Formula; Symmetry; Functional; Result
Au4Mg5Pt4; I4/m; ML-DFT-r2SCAN; reflectance (450 nm) 60.0 %
Bi4O8Zn; P1; ML-DFT-r2SCAN; distance to the next valence band 0.296 eV